All results below come from a machine-learned surrogate that estimates what the named method would give; none is a calculation or measurement. Some random noise has been added.

The estimated r2SCAN number for the separation energy per unit area (after relaxation, impurity kept on the side that minimizes the energy) of a layer of Sn(100) on a substrate of MnP-type PtSi(111) with 5.3 atoms/nm² of F sandwiched between them (remark: not checked against measurements) is 0.54 J/m2.
Note that the estimated r2SCAN relaxed separation work for Pb(001) in contact with molybdenum disilicide-type WSi2(110) across an interface containing H at a coverage of 2/3 ML (remark: not checked against measurements) is 0.49 J/m².
The estimated r2SCAN result for the relaxed work of separation (cost per unit area of detaching the film, with the impurity on the more favourable face) of Nb(110) bonded to A-type sesquioxide-type La2O3(0001) with an amount of S equivalent to 0.42 ML in between (remark: not checked against measurements) is 0.4 J/m².
Result for AgMg(110)/GaN(10-10) (wurtzite structure) with an amount of C equivalent to 0.42 ML between film and substrate (remark: this method failed its lab check), estimated r2SCAN+rVV10 level, work of separation (relaxed, with the impurity staying on whichever surface gives the lower energy): 1.09 J/m².
The relaxed separation energy per unit area obtained with estimated r2SCAN for an interface holding Cr at a coverage of 0.25 ML between Os(0001) and Ga2O3(100) (β-gallia structure) (remark: not checked against measurements) is about 1.15 J/m².
The estimated r2SCAN value of the work of separation for Rh(001) in contact with quartz-type SiO2(0001) across an interface containing 1.9e14 atoms/cm² of Cl (remark: not checked against measurements) is about 0.0 J/m².
Within the estimated r2SCAN+rVV10 approximation, the relaxed work of adhesion for the W(110)/TaN(110) (rock salt structure) junction incorporating 1/2 ML of Cr (remark: this method has passed no lab check, and failed one on pairs that react) takes the value 5.9 J/m².
Using estimated r2SCAN, we find that the relaxed work of separation (cost per unit area of detaching the film, with the impurity on the more favourable face) for the Sn(100)-on-rock salt-type NbN(001) interface carrying a sheet density of 2.1e14 B atoms per cm² (remark: not checked against measurements) is 0.9 J/m2.
Modelling Ni(001) in contact with ZrO2(-111) (baddeleyite structure) across an interface containing 9.0e14 F atoms per square centimetre (remark: this method failed a lab check: a work of adhesion's change between two substrates) with estimated r2SCAN+rVV10, one finds that the work of separation after relaxation is 1.7 J/m².
Turning to the Cu(111)/Nb-ended aluminium diboride-type NbB2(0001) stack with 13.4 atoms of Zr per square nanometre between the layers (remark: this method has passed no lab check, and failed one on pairs that react), the estimated r2SCAN+rVV10 relaxed separation energy per unit area amounts to about 3.3 J/m2.
The estimated r2SCAN functional places the separation energy per unit area (after relaxation, impurity kept on the side that minimizes the energy) for the Os(0001)/CrB-type VB(111) interface after the addition of 1.1e15 Mn atoms per square centimetre (remark: not checked against measurements) at 5.19 J/m².
[estimated r2SCAN+rVV10] The relaxed work of separation (cost per unit area of detaching the film, with the impurity on the more favourable face) for the La(111)/anti-rutile-type Ti2N(101) stack with H at an areal density of 13.2 nm^-2 between the layers (remark: this method has passed no lab check, and failed one on pairs that react) is 2.3 J/m2.
Result for Sb(0001)/Ni2Si(100) (Co2Si structure) with H at 1.75 monolayer coverage between film and substrate (remark: this method has passed no lab check, and failed one on pairs that react), estimated r2SCAN+rVV10 level, work of separation: about 0.91 J/m².
